Estimated by a model fitted to DFT

| compound | method | remark | work of separation W_sep [J m-2] |
|---|---|---|---|
| R-3m NaN3(01-12) with a P4/mmm TiAl(110) overlayer | ML-r2SCAN+rVV10 | this method failed a lab check: work of separation | 0.7 |
| YVO4(100) (zircon type)–CoAl(110) interface | ML-r2SCAN+rVV10 | this method failed a lab check: a work of adhesion's change between two substrates | 1 |
| C2/m Ga2O3(100) with a Pm-3m NiAl(110) overlayer | ML-r2SCAN+rVV10 | this method failed a lab check: work of separation | 1.1 |
| I4/mmm Gd2BiO2(001) on P-62m CaP(10-10) | ML-r2SCAN+rVV10 | this method failed a lab check: work of separation | 1.7 |